Properties predicted by machine learning for real and hypothetical materials (not first-principles results)

Cs14Co7Si3Sn7Ge in I-4c2, (110) surface | ML-DFT-r2SCAN | E_surf 0.18 J m-2
Sr3Mg5 in Cmcm, neutral V_Mg, Mg-rich | ML-DFT-r2SCAN | formation energy 0.62 eV
Ba6MgAl2Ga9(10-10) surface in P-6m2 | ML-DFT-r2SCAN | workfunction 2.39 eV
Hf7Co3Si6Ge2(010) surface in Pbam | ML-RPBE | RPBE adsorption energy of OH -1.47 eV
MgSe0.1875S0.8125/Zn0.8125Mg0.1875S0.125Se0.875 heterojunction on GaAs(001) | ML-HSE06 + spin-orbit coupling (remark: this method failed a lab check) | VBO (first layer relative to the second layer) -1.13 eV
melt-quenched amorphous Si-Zr-O-N (cation ratio Si:Zr = 86:14, N/(N+O) = 0.65) | ML-r2SCAN+rVV10 (remark: a learned potential made the glass) | modulus of elasticity 178 GPa
tetragonal inverse spinel Mg2SnO4, Mg_i migration, ion charge: 2, path: the easiest | ML-HSE06 on a learned potential's paths | diffusion energy barrier 0.61 eV
melt-quenched amorphous hafnium aluminum oxide (Al/(Hf+Al) = 0.09) | ML-r2SCAN+rVV10 (remark: a learned potential made the glass) | ΔEf -3.69 eV atom⁻¹
RbPbPO4 in Pnma | ML-DFT-r2SCAN | mh 3.16 m_e
CaZr8Al3 in P4/mmm | ML-DFT-r2SCAN | shear modulus of elasticity 44.4 GPa
Rb2NaMoBr6 in Fm-3m | ML-r2SCAN+U+rVV10 | average electron effective mass 0.75 m_e
CaMn2O3 in I-4m2 | ML-r2SCAN, quasi-harmonic to first order | αV/3 at 300 K (r2SCAN) 5.5 ×10⁻⁶ K⁻¹
In0.6875Al0.0625Ga0.25As0.6875P0.3125/In0.25Ga0.75As0.4375P0.5625 heterojunction on InAs0.4375P0.5625(001) | ML-HSE06 + spin-orbit coupling (remark: this method failed a lab check) | VBO (first layer relative to the second layer) -0.15 eV
Mg3MoOs(0001) surface in R-3m | ML-DFT-r2SCAN | E_surf 0.80 J m-2
YSi2N3 in Pnma, 300 K | ML-DFT-r2SCAN | phonon thermal conductivity of the isotopically pure crystal 13.2 W m-1 K-1
LaY6In(111) surface in P4/mmm | ML-RPBE | RPBE adsorption energy of H -0.94 eV